Read every value below as a machine-learned estimate of what the stated method would give, not as a calculation or measurement. Some random noise has been added.

Surrogate DFT-HSE06 | a defect pair in monolayer MoS2 with niobium occupying one Mo site next to the ruthenium adatom | binding energy (cost of moving the two defects far apart, all species neutral) | 1.9 eV
Next is the Y-Sc pair (Y(Hf)–Scᵢ) in monoclinic hafnium dioxide, where surrogate DFT-HSE06 puts the pair binding energy (isolated defects minus complex) for neutral defects at 5.3 eV.
As for the complex formed by S at the O position and a Cl interstitial (S_O–Cl_i) in anatase TiO2 (I41/amd, No. 141), the Eb (energy cost of separating the pair) for neutral defects with surrogate DFT-HSE06 comes out at 1.1 eV.
Q: What is the surrogate DFT-HSE06 binding energy (positive if they attract) (between neutral defects) for N at the O position complexed with an interstitial Cr atom in cubic diindium trioxide? A: 2.9 eV.
System: N_i–Y_Zn in zinc-blende ZnS (F-43m); functional: surrogate DFT-HSE06; association energy for neutral defects (energy cost of separating the pair): 3.3 eV.
For V_Ga-Feᵢ in zinc-blende gallium(III) antimonide, the binding energy (positive if they attract) (between neutral defects) at the surrogate DFT-HSE06 level of theory is 2.8 eV.
Next is a pair made of a Ta dopant on an Al site and a S dopant on a N site in AlN, where surrogate DFT-HSE06 puts the binding energy (positive if bound) for neutral pair from neutral constituents at -0.01 eV.
For the Cl_P-Ag_i complex in gallium phosphide, surrogate DFT-HSE06 gives the binding energy (positive if they attract) (between neutral defects) as 0.7 eV.
The binding energy (positive if they attract) (between neutral defects) for a complex of the titanium interstitial and sodium on the aluminum site in B3 AlAs, according to surrogate DFT-HSE06, is 3.20 eV.
Applied to a vacancy of S next to interstitial Fe in 2H-WS2 (P63/mmc), surrogate DFT-HSE06 gives the complex binding energy (neutral pair from neutral constituents, energy cost of separating the pair) as 1.3 eV.
The binding energy (positive if they attract) (between neutral defects) obtained with surrogate DFT-HSE06 for the S–Nb complex (S_O–Nb_Ga) in beta-Ga₂O₃ is -1.0 eV.
The binding energy of the complex (neutral pair from neutral constituents, energy cost of separating the pair) that surrogate DFT-HSE06 assigns to a vacancy of O next to Zn on Ti's site in rutile TiO2 (P42/mnm) is 3.9 eV.
The surrogate DFT-HSE06 value of the neutral complex binding energy for nickel on the W sublattice and bismuth at a site normally held by S on neighbouring sites in monolayer WS2 is about 1.2 eV.
What does surrogate DFT-HSE06 give for the E_bind (neutral pair from neutral constituents, positive means attraction) of the complex formed by an interstitial Ni atom and Te at the O position in beta-Ga2O3? about -0.8 eV.
Going by surrogate DFT-HSE06, the E_bind (> 0 is attractive) for neutral pair from neutral constituents for a Pt-for-Al substitution paired with a Ga-for-Al substitution (Pt_Al–Ga_Al) in θ-Al₂O₃ should be 0.6 eV.
With surrogate DFT-HSE06, the binding energy (> 0 is attractive) for neutral defects for Cl on P's site next to W on Ga's site in zinc-blende GaP (F-43m) is -0.25 eV.
Result for a Hf interstitial paired with interstitial N in alpha-gallium mononitride, surrogate DFT-HSE06 level, binding energy of the complex for neutral pair from neutral constituents (> 0 is attractive): 3.2 eV.
